Formula  Symmetry  Case  Method  Remark  Result
Ca3Ga2As4  P3m1  -  ML-r²SCAN  -  static relative permittivity 18.5
Bi7As9O23  P1  -  ML-r²SCAN  -  mh* 4.2 m₀
(HfO2)0.69(PbO)0.31 glass  -  -  ML-r2SCAN+rVV10  a learned potential made the glass  formation energy -3.13 eV atom⁻¹
CaAl2F8  P21/m  -  ML-r²SCAN  -  conduction-band effective mass 0.59 m₀
Rh contact on AlN (000-1)  -  -  ML-r²SCAN  -  areal energy density of the interface 2.28 J/m2
monolayer SnSe2 on Ta2Se  -  -  ML-r2SCAN+rVV10  -  unrelaxed work of adhesion 0.45 J/m2
AgCu2PS4  Pmn21  N-for-S substitution, under the most favorable growth conditions for the defect  ML-r2SCAN with HSE06 band edges  further charges may be stable  defect formation energy E^f for a mid-gap Fermi level 1.49 eV
K7Sr2Ca3Fe7As11  P-1  -  ML-r2SCAN+rVV10  -  mh* 4.1 m₀
MgY4Te5  I4/mmm  -  ML-r2SCAN+rVV10  -  modulus of rigidity (G) 28.2 GPa
Ga28Ge11Si12S49 glass (at.%)  -  -  ML-HSE  a learned potential made the glass  estimated Eg (without band tails) 2.44 eV
C12H30N4O4  P-1  -  ML-r2SCAN+rVV10  -  conduction-band effective mass 3.6 m₀
Nb3In contact on Ga2AsP (001)  -  -  ML-r²SCAN  -  areal energy density of the interface 0.31 J/m2
film of a-B2Mg2O5 on InGaAs2  -  -  ML-r2SCAN with hybrid band edges  a learned potential made the glass; this method failed a lab check  conduction band offset (CBO, B2Mg2O5 relative to InGaAs2) 3.77 eV
CaAl2O4  P63  -  ML-r²SCAN  -  mean linear CTE at 300 K 6.5 ×10⁻⁶ K⁻¹
(ZnO)0.566(In2O3)0.156(SiO2)0.277 glass  -  -  ML-r2SCAN+rVV10  a learned potential made the glass  formation energy -2.04 eV atom⁻¹
As25Sb51Se24 glass (at.%)  -  -  ML-r2SCAN with HSE06's shift  a learned potential made the glass; this method failed a lab check  estimated Tauc band gap 0.40 eV
monoclinic Ba3P14 (010) contacted by monoclinic Ta2Se3 (10-1)  -  -  ML-r2SCAN+rVV10 with HSE06 band edges  this method failed a lab check  Schottky barrier height for electrons 1.07 eV
film of crystalline Ta3MoN4 on a-Al2O3  -  -  ML-r²SCAN  a learned potential made the glass  unrelaxed W_sep 1.06 J/m2
Li3Ag9Te2  P-3  neutral Li vacancy, Li-rich conditions  ML-r²SCAN  -  energy of formation 1.51 eV
interface of Bi0.5La0.5InO3 with PbSn0.25Zr0.75O3, (001) orientation, at the in-plane lattice constant of CaTiO3  -  -  an ML model of a dielectric-dependent hybrid with spin–orbit coupling  this method failed a lab check  CBO (PbZr0.75Sn0.25O3 relative to La0.5Bi0.5InO3) -1.01 eV
Sr2CaSe3  P-3m1  Ca vacancy  ML-HSE  further charges may be stable  trap level Et − Ev (1+/0) 0.23 eV
film of Co3Ti on a-Al2O3, with 7 O/nm² at the interface  -  -  ML-r²SCAN  a learned potential made the glass; this method failed a lab check  WF_eff 4.99 eV
(BaO)0.383(SiO2)0.34(TiO2)0.213(La2O3)0.064 glass  -  -  ML-r2SCAN+rVV10  a learned potential made the glass  formation energy -3.33 eV atom⁻¹
monolayer MoSi2N4 on Sb(01-12)  -  -  ML-r2SCAN+rVV10  -  unrelaxed work of adhesion 0.31 J/m2